Output of a DFT surrogate

Nb2Ni3Fe3 (Pmmm)
functional: ML-r2SCAN meta-GGA
mean imaginary dielectric constant ε₂ due to interband transitions at wavelengths of 800 to 2500 nm: 38.0

Zr4Pd2Ag3 (P-3m1)
functional: ML-r2SCAN meta-GGA
mean imaginary dielectric constant ε₂ due to interband transitions at wavelengths of 800 to 2500 nm: 48.7

MoWV (C2/m)
functional: ML-r2SCAN meta-GGA
mean imaginary dielectric constant ε₂ due to interband transitions at wavelengths of 800 to 2500 nm: 40.7

GaMgAsO (P4/nmm)
functional: ML-r2SCAN meta-GGA
mean imaginary dielectric constant ε₂ due to interband transitions at wavelengths of 800 to 2500 nm: 0.8

La2MgAl3Ga4 (P-4m2)
functional: ML-r2SCAN meta-GGA
mean imaginary dielectric constant ε₂ due to interband transitions at wavelengths of 800 to 2500 nm: 40.8

NiHf2Ag2 (R-3m)
functional: ML-r2SCAN meta-GGA
mean imaginary dielectric constant ε₂ due to interband transitions at wavelengths of 800 to 2500 nm: 35.0

Sn₄PdMg₅ (P4/mmm)
functional: ML-r2SCAN meta-GGA
mean imaginary dielectric constant ε₂ due to interband transitions at wavelengths of 800 to 2500 nm: 34.0

Ba3Sr2Al12GePt6Rh4 (P2/m)
functional: ML-r2SCAN meta-GGA
mean imaginary dielectric constant ε₂ due to interband transitions at wavelengths of 800 to 2500 nm: 30.5

Ga₂Mn₃ (P4/mmm)
functional: ML-r2SCAN meta-GGA
mean imaginary dielectric constant ε₂ due to interband transitions at wavelengths of 800 to 2500 nm: 34.2

Ru₅CuInAlTa₄ (P4/mmm)
functional: ML-r2SCAN meta-GGA
mean imaginary dielectric constant ε₂ due to interband transitions at wavelengths of 800 to 2500 nm: 21.7

Ni₂Co₃Ga₈InBa₆ (Pm)
functional: ML-r2SCAN meta-GGA
mean imaginary dielectric constant ε₂ due to interband transitions at wavelengths of 800 to 2500 nm: 29.9

BiZr₂As (P6₃/mmc)
functional: ML-r2SCAN meta-GGA
mean imaginary dielectric constant ε₂ due to interband transitions at wavelengths of 800 to 2500 nm: 34.8